Estimated by a model fitted to DFT

When F on N's site next to Lu on Ga's site in wurtzite GaN (P63mc) is calculated with estimated hybrid DFT (HSE06), the binding energy (positive = bound) for Fermi level in the middle of the gap is 0.43 eV. When a nearest-neighbor C<sub>i</sub>–C<sub>N</sub> pair in beta-trisilicon tetranitride (No. 176) is calculated with ML-estimated hybrid DFT (HSE06), the binding energy (positive = bound) for C<sub>N</sub>[0] + C<sub>i</sub>[+1] ⇌ (C<sub>N</sub>-C<sub>i</sub>)[+1] is 3.08 eV. When a nearest-neighbor Zr<sub>Zn</sub>–Si<sub>Zn</sub> pair in zinc telluride (No. 216) is calculated with surrogate hybrid DFT (HSE06), the binding energy (positive = bound) for Si<sub>Zn</sub>[+2] + Zr<sub>Zn</sub>[+2] ⇌ (Si<sub>Zn</sub>-Zr<sub>Zn</sub>)[+4] is -1.1 eV. When Au on Si's site next to Ru on Si's site in diamond cubic Si (Fd-3m) is calculated with estimated hybrid DFT (HSE06) (remark: shallow levels aren't counted), the (+1/0) donor level above the valence band is 0.58 eV. We ran ML-predicted DFT (r2SCAN) on interstitial Si diffusion in bulk 2H-tungsten disulphide (No. 194) (2+ charge state) and found that its migration barrier is 1.29 eV. When Se on Ge's site next to interstitial Na in zinc-blende SiGe (F-43m) (an ordered alloy) is calculated with surrogate hybrid DFT (HSE06), the binding energy (positive = bound) for Se<sub>Ge</sub>[0] + Na<sub>i</sub>[+1] + 2 e⁻ ⇌ (Se<sub>Ge</sub>-Na<sub>i</sub>)[-1] is 0.59 eV. We ran ML-predicted hybrid DFT (HSE06) on vacancy-assisted diffusion of substitutional As on Zn sites in zinc-blende ZnS (No. 216) (1+ charge state) and found that its migration barrier is 2.28 eV. We ran ML-hybrid DFT (HSE06) on a nearest-neighbor Cr<sub>i</sub>–C<sub>i</sub> pair in tetragonal rutile stannic oxide (remark: shallow levels aren't counted) and found that its (+7/+6) transition level above the valence band is 0.68 eV.